Machine-learning estimates, not calculations

Compound  Theory  Remark  Work of separation W<sub>sep</sub> [J/m^2]
monoclinic Ir<sub>4</sub>Si<sub>5</sub>(001)/high-temperature BaSiO<sub>3</sub>(001) junction  ML-predicted r2SCAN+rVV10  this method failed a lab check: work of separation  1.11
P63/mmc Nb4AlC3(0001) on Fm-3m AgCl(100)  ML-predicted r2SCAN+rVV10  this method failed a lab check: work of separation  2.5
hexagonal Hf(10-10)/orthorhombic BaBr<sub>2</sub>(101) junction  ML-predicted r2SCAN+rVV10  this method failed a lab check: work of separation  1.03
Pb(111) deposited on sinoite-structured Si<sub>2</sub>N<sub>2</sub>O(010)  ML-predicted r2SCAN+rVV10  this method failed its lab check  0.82
full-Heusler Co<sub>2</sub>FeSi(110)/TiSi<sub>2</sub>(021) (Cmcm) junction  ML-predicted r2SCAN+rVV10  -  3.6
orthorhombic CdP<sub>2</sub>(100)/hexagonal AlN(11-20) junction  ML-predicted r2SCAN+rVV10  -  1
tetragonal FeNi(001)/rhombohedral CaMgC<sub>2</sub>O<sub>6</sub>(10-14) junction  ML-predicted r2SCAN+rVV10  this method failed a lab check: work of separation  0.7
trigonal HfSe<sub>2</sub>(0001)/rhombohedral RbTmO<sub>2</sub>(10-11) junction  ML-predicted r2SCAN+rVV10  -  0.32
Pmn21 Ag3PS4(100) on P4/ncc Sr3SiO5(101)  ML-predicted r2SCAN+rVV10  -  1.01
body-centered cubic W(110)/orthorhombic AuSn<sub>4</sub>(001) junction  ML-predicted r2SCAN+rVV10  -  2.78
Sb(0001) deposited on TiSi<sub>2</sub>(001) (C49 type)  ML-predicted r2SCAN+rVV10  this method has passed no lab check, and failed one on pairs that react  0.85
cubic TiN(100)/CaCu5-type ThIr<sub>5</sub>(10-10) junction  ML-predicted r2SCAN+rVV10  -  2.41
rhombohedral ZnPtF<sub>6</sub>(01-12)/rhombohedral Ga<sub>2</sub>O<sub>3</sub>(01-12) junction  ML-predicted r2SCAN+rVV10  -  0.98
cubic LaMg<sub>2</sub>(111)/bcc Cr(110) junction  ML-predicted r2SCAN+rVV10  -  2.51
face-centered cubic Pb(111)/cubic NbRuSb(110) junction  ML-predicted r2SCAN+rVV10  this method failed a lab check: work of separation  1.76
Fd-3m ScNi2(111) on Pm-3m CuAu3(100)  ML-predicted r2SCAN+rVV10  -  3.72
Fm-3m NiSi2(111) on I41/amd HfSiO4(100)  ML-predicted r2SCAN+rVV10  this method failed a lab check: work of separation  0.88
trigonal Ag<sub>2</sub>F(10-10)/B3 BeTe(110) junction  ML-predicted r2SCAN+rVV10  this method failed a lab check: work of separation  1.78
Fm-3m BaF2(110) on R-3m KBiS2(10-14)  ML-predicted r2SCAN+rVV10  -  0.55
cubic ScAl<sub>3</sub>(110)/cubic GaAs(100) junction  ML-predicted r2SCAN+rVV10  this method failed a lab check: work of separation  2.01
body-centered cubic W(110)/CsCl-type TbMg(111) junction  ML-predicted r2SCAN+rVV10  -  3.14
hexagonal CrSb(0001)/B1 TbTe(100) junction  ML-predicted r2SCAN+rVV10  -  1.48
Ce(001) on Hf-ended SrHfO3(010) (orthorhombic perovskite structure)  ML-predicted r2SCAN+rVV10  this method failed a lab check: a work of adhesion's change between two substrates  1.75
tetragonal SrGa<sub>4</sub>(101)/hexagonal Mg(10-10) junction  ML-predicted r2SCAN+rVV10  -  1.42
orthorhombic TlAgTe(100)/rhombohedral ZnPtF<sub>6</sub>(01-12) junction  ML-predicted r2SCAN+rVV10  -  0.6
orthorhombic LaRh(010)/CsCl-type VTc(110) junction  ML-predicted r2SCAN+rVV10  -  3.01
P63/mmc Hf(0001) grown on Pnma LaCrO3(001)  ML-predicted r2SCAN+rVV10  this method failed a lab check: work of separation  3.87
Fm-3m LaTe(100) on Pm-3m AuZn(100)  ML-predicted r2SCAN+rVV10  -  1.86
monoclinic TaSb<sub>2</sub>(001)/body-centered cubic V(100) junction  ML-predicted r2SCAN+rVV10  -  3.59
pyrochlore Lu<sub>2</sub>Sn<sub>2</sub>O<sub>7</sub>(110)/orthorhombic Sr<sub>2</sub>SnS<sub>4</sub>(010) junction  ML-predicted r2SCAN+rVV10  -  0.82
orthorhombic Nb<sub>5</sub>B<sub>6</sub>(010)/rutile-type IrO<sub>2</sub>(110) junction  ML-predicted r2SCAN+rVV10  -  5.18
orthorhombic CaTi<sub>2</sub>O<sub>4</sub>(010)/orthorhombic ZnGeN<sub>2</sub>(100) junction  ML-predicted r2SCAN+rVV10  this method failed a lab check: work of separation  2.42